Surrogate-model predictions

Task: estimate the ML-estimated HSE06 result for the S_O-Sc_Hf pair in polar orthorhombic HfO2 (remark: shallow levels aren't counted).
Answer: transition level above valence band (+7/+5) 0.69 eV